{"compound": "Rb3S8Sc3Ti", "space_group": "P2_1, #4", "method": "ML-r²SCAN", "average LTC at 300 K excluding isotope scattering, from r2SCAN Boltzmann transport calculations [W/(m K)]": 1.31}
{"compound": "HgOTl", "space_group": "C2/m, #12", "system": "temperature: 300 K", "method": "ML-r²SCAN+rVV10", "lattice thermal conductivity κl in the absence of isotopic disorder [W/(m K)]": 2.11}